Li6NI3 (space group Ibca), N vacancy, in the growth that favours it most by ML-r2SCAN with HSE06 band edges (remark: further charges may be stable) -> formation energy ΔE_f with the Fermi level at the center of the bandgap 0.60 eV
SiO2 (space group P3221), C on O's site by an ML model of the study of a defect (r2SCAN, against HSE06's band edges) (remark: further charges may be stable) -> defect formation energy for a midgap Fermi level, minimized over the allowed atomic chemical potentials 4.35 eV
orthorhombic BaSiO₃, fluorine-for-oxygen substitution (F_O) by an ML model of the study of a defect (r2SCAN, against HSE06's band edges) (remark: further charges may be stable) -> defect formation energy for a midgap Fermi level, minimized over the allowed atomic chemical potentials 0.26 eV
MgCdTe2 (space group P3m1), interstitial H, in the growth that favours it most by ML-r2SCAN+rVV10 with HSE06 band edges (remark: further charges may be stable) -> formation energy ΔE_f with the Fermi level at the center of the bandgap 1.98 eV
NaBe₂InTe₄ (space group Pc), aluminum-for-beryllium substitution (Al_Be) by an ML model of the study of a defect (r2SCAN, against HSE06's band edges, with one trapped carrier's self-interaction removed) (remark: further charges may be stable) -> defect formation energy for a midgap Fermi level, minimized over the allowed atomic chemical potentials 0.39 eV
Sr₂SiO₄ (space group Pnma), silicon self-interstitial (Siᵢ), under the most favorable growth conditions for the defect by ML-r2SCAN with HSE06 band edges (remark: further charges may be stable) -> formation energy ΔE_f with the Fermi level at the center of the bandgap 2.76 eV
Ca₆Mg₂CrN₇ (space group I4/mcm), calcium vacancy defect (Vac_Ca), under the most favorable growth conditions for the defect by ML-r2SCAN with HSE06 band edges (remark: further charges may be stable) -> formation energy ΔE_f with the Fermi level at the center of the bandgap 2.25 eV
ScVO₄ (space group I4₁/a), chlorine-for-oxygen substitution (Cl_O), under the most favorable growth conditions for the defect by ML-r2SCAN with HSE06 band edges (remark: further charges may be stable) -> formation energy ΔE_f with the Fermi level at the center of the bandgap 1.42 eV